A fitted model's guesses.

orthorhombic AuLuSnZn2 (Imm2, orthorhombic) by ML-r2SCAN => cohesive energy E$_{c}$ including the spin-orbit interaction 3.15 eV atom⁻¹
Mn4Ga2Se3S3O25 (C2/c) by ML-HSE06 => n 1.85
SrRu2BiMn4 (Imm2) by ML-r2SCAN => cohesive energy E$_{c}$ including the spin-orbit interaction 3.64 eV atom⁻¹
ScMn$_{2}$NbSb$_{12}$P$_{5}$ (I-42m) by ML-r2SCAN => cohesion energy 3.26 eV atom⁻¹
SrNi$_{3}$Zn$_{9}$ (C2/m) by ML-r2SCAN => cohesion energy 2.39 eV atom⁻¹
Al$_{2}$Ga$_{2}$Ag$_{4}$Te$_{6}$SO (P2$_{1}$/c) by ML-r2SCAN+rVV10 => elastic anisotropy index Aᵁ 0.70
Ca$_{6}$Sc$_{3}$Mn$_{9}$O$_{2}$ (R-3m) by ML-r2SCAN => Fermi-level spin polarization -6 %
Mn$_{5}$V$_{2}$B$_{2}$P$_{2}$ (C2/m) by ML-r2SCAN => daylight transmittance of a 10 nm film 20.0 %